- monolayer PbI2 on TaN(110): ML-r²SCAN+rVV10 with HSE06 band edges (remark: this method failed a lab check) electron injection barrier 1.04 eV
- monolayer Sb2Te3 on Pd(111): ML-r²SCAN+rVV10 with HSE06 band edges (remark: this method failed a lab check) electron injection barrier 0.02 eV
- monolayer WSe<sub>2</sub> contacted by Ti<sub>2</sub>CCl<sub>2</sub>: ML-r²SCAN+rVV10 with HSE06 band edges (remark: this method failed a lab check) electron injection barrier 1.25 eV
- monolayer MoTe<sub>2</sub> contacted by Ta(100): ML-r²SCAN+rVV10 with HSE06 band edges (remark: this method failed a lab check) electron injection barrier 0.67 eV
- monolayer MoSe2 on Ti(0001): ML-r²SCAN+rVV10 with HSE06 band edges (remark: this method failed a lab check) electron injection barrier 0.78 eV
- monolayer TiS<sub>3</sub> contacted by In(001): ML-r²SCAN+rVV10 with HSE06 band edges (remark: this method failed a lab check) electron injection barrier 0.19 eV
- monolayer MoS<sub>2</sub> contacted by PtTe<sub>2</sub>: ML-r²SCAN+rVV10 with HSE06 band edges (remark: this method failed a lab check) electron injection barrier 0.35 eV
- monolayer WSi<sub>2</sub>N<sub>4</sub> contacted by TiC(100): ML-r²SCAN+rVV10 with HSE06 band edges (remark: this method failed a lab check) electron injection barrier 1.39 eV